{"compound": "CaYAgTe2S", "space_group": "Cmcm", "method": "ML-HSE06 hybrid DFT", "optical dielectric constant": 7.83}
{"compound": "CdYCuS3", "space_group": "Cmcm", "method": "ML-HSE06 hybrid DFT", "optical dielectric constant": 6.24}
{"compound": "Li3Ta3OS2H12", "space_group": "Cmcm", "method": "ML-r2SCANh", "optical dielectric constant": 5.14}
{"compound": "YScAs6Se12", "space_group": "P-6m2", "method": "ML-r2SCAN meta-GGA", "optical dielectric constant calculated with r2SCAN": 16.0}
{"compound": "Pb4Ga6O19", "space_group": "I23", "method": "ML-HSE06 hybrid DFT", "optical dielectric constant": 4.50}
{"compound": "Cs4Na4Ca4I3BrCl12", "space_group": "P-1", "method": "ML-r2SCAN meta-GGA", "optical dielectric constant": 2.68}
{"compound": "Ba2Sr2BiNi8V7O32", "space_group": "P1", "method": "ML-PBEsol+U, on the structure from r2SCAN+U", "optical dielectric constant": 4.99}
{"compound": "Ba4LaScI6O4", "space_group": "P-1", "method": "ML-r2SCAN meta-GGA", "optical dielectric constant calculated with r2SCAN": 4.05}
{"compound": "HgZnTe2", "space_group": "P-4m2", "method": "ML-r2SCAN meta-GGA", "optical dielectric constant calculated with r2SCAN": 10.5}
{"compound": "SrAg2SnS4", "space_group": "I222", "method": "ML-HSE06 hybrid DFT", "optical dielectric constant": 5.84}
{"compound": "LiNaS", "space_group": "P4/nmm", "method": "ML-r2SCAN and r2SCAN+rVV10", "optical dielectric constant": 3.56}
{"compound": "SrMnPoO6", "space_group": "P312", "method": "ML-r2SCAN meta-GGA", "optical dielectric constant calculated with r2SCAN": 4.60}